Surrogate-model predictions

According to estimated r²SCAN+rVV10, Fm-3m Xe(110) on I41/amd ZrSiO4(100) has a work per unit area to separate the interface into two free surfaces of 0.2 J m-2.
According to estimated r²SCAN+rVV10, Re(10-10)/PdSb2(111) has a work per unit area to separate the interface into two free surfaces of 2.89 J m-2.
According to estimated r²SCAN+rVV10, the Ca(001)/BaWO4(101) (scheelite structure) interface (remark: this method failed a lab check: a work of adhesion's change between two substrates) has a reversible work per unit area to separate the interface into two free surfaces of 0.8 J m-2.
At the estimated r²SCAN+rVV10 level, PtGe(011)/ZrRh3(100) shows a work per unit area to separate the interface into two free surfaces of 3.36 J m-2.
At the estimated r²SCAN+rVV10 level, CdZnTe2(001) [zincblende (100)]/SnF3(100) shows a work per unit area to separate the interface into two free surfaces of 0.46 J m-2.
According to estimated r²SCAN+rVV10, the Ti(0001)/SiC(11−20) (4H structure) interface (remark: this method failed its lab check) has a reversible work per unit area to separate the interface into two free surfaces of 4.44 J m-2.
At the estimated r²SCAN+rVV10 level, TiTc(100)/DyH2(111) shows a work per unit area to separate the interface into two free surfaces of 2.7 J m-2.
At the estimated r²SCAN+rVV10 level, Li(111)/Ca3VN3(010) (remark: this method failed a lab check: work of separation) shows a work per unit area to separate the interface into two free surfaces of 1.11 J m-2.
According to estimated r²SCAN+rVV10, Ta3S2(010)/Cu(111) has a work per unit area to separate the interface into two free surfaces of 1.04 J m-2.
At the estimated r²SCAN+rVV10 level, Pm-3m NiAl(111) on Pm-3m ErMg(111) shows a work per unit area to separate the interface into two free surfaces of 3.42 J m-2.
At the estimated r²SCAN+rVV10 level, Ti6Ge5(110)/YPt2(111) shows a work per unit area to separate the interface into two free surfaces of 3.67 J m-2.
According to estimated r²SCAN+rVV10, SrTl(111)/NbO(100) has a work per unit area to separate the interface into two free surfaces of 1.89 J m-2.
According to estimated r²SCAN+rVV10, LaMg2(110)/cubic ZrO2(110) (remark: this method failed a lab check: work of separation) has a work per unit area to separate the interface into two free surfaces of 1.98 J m-2.
At the estimated r²SCAN+rVV10 level, Nb3Se4(10-10)/YN(100) (remark: this method failed a lab check: work of separation) shows a work per unit area to separate the interface into two free surfaces of 1.51 J m-2.
According to estimated r²SCAN+rVV10, Fd-3m NdMg2(100) on Fm-3m Cu(111) has a work per unit area to separate the interface into two free surfaces of 2.3 J m-2.
At the estimated r²SCAN+rVV10 level, TaN(10-11) (P-62m)/Pd7Se2(001) shows a work per unit area to separate the interface into two free surfaces of 2.78 J m-2.
At the estimated r²SCAN+rVV10 level, Cu2SnTe3(010)/ZrB12(110) shows a work per unit area to separate the interface into two free surfaces of 1.7 J m-2.
At the estimated r²SCAN+rVV10 level, Ag(110)/Li(110) shows a work per unit area to separate the interface into two free surfaces of 1.89 J m-2.
At the estimated r²SCAN+rVV10 level, Rh2P(111)/Ca4As2O(101) (remark: this method failed a lab check: work of separation) shows a work per unit area to separate the interface into two free surfaces of 1.55 J m-2.
According to estimated r²SCAN+rVV10, the Ir(111)/BaF2(111) (fluorite structure) interface (remark: this method failed a lab check: a work of adhesion's change between two substrates) has a reversible work per unit area to separate the interface into two free surfaces of 0.59 J m-2.
According to estimated r²SCAN+rVV10, P63/mmc Ho(10-10) on I4/mcm Co2B(211) has a work per unit area to separate the interface into two free surfaces of 3.95 J m-2.
At the estimated r²SCAN+rVV10 level, RuB2(100)/Ir(111) shows a work per unit area to separate the interface into two free surfaces of 4.67 J m-2.
At the estimated r²SCAN+rVV10 level, Lu2Ti2O7(100)/BaSe3(001) shows a work per unit area to separate the interface into two free surfaces of 0.8 J m-2.
According to estimated r²SCAN+rVV10, Im-3m Li(111) on Pm-3m Ni3Si(100) has a work per unit area to separate the interface into two free surfaces of 2.64 J m-2.
According to estimated r²SCAN+rVV10, TbZn(100)/Pd4Se(001) has a work per unit area to separate the interface into two free surfaces of 4.31 J m-2.
According to estimated r²SCAN+rVV10, MoP(10-10)/Al(110) has a work per unit area to separate the interface into two free surfaces of 2.06 J m-2.
At the estimated r²SCAN+rVV10 level, CoPt(101)/MgBe2N2(0001) (remark: this method failed a lab check: work of separation) shows a work per unit area to separate the interface into two free surfaces of 1.25 J m-2.
According to estimated r²SCAN+rVV10, Al(111)/Rb2TeCl6(110) (remark: this method failed a lab check: work of separation) has a work per unit area to separate the interface into two free surfaces of 0.27 J m-2.
According to estimated r²SCAN+rVV10, CrB4(100)/Ca2ZnN2(001) (remark: this method failed a lab check: work of separation) has a work per unit area to separate the interface into two free surfaces of 2.51 J m-2.
At the estimated r²SCAN+rVV10 level, NbGe2(0001)/PdTe(0001) shows a work per unit area to separate the interface into two free surfaces of 2.77 J m-2.
According to estimated r²SCAN+rVV10, P63/mmc ZrNi3(10-10) on Pnma Ni3B(001) has a work per unit area to separate the interface into two free surfaces of 4.95 J m-2.
According to estimated r²SCAN+rVV10, C2/m Ga2O3(100) on P-31m BaSb2O6(11-20) has a work per unit area to separate the interface into two free surfaces of 1.48 J m-2.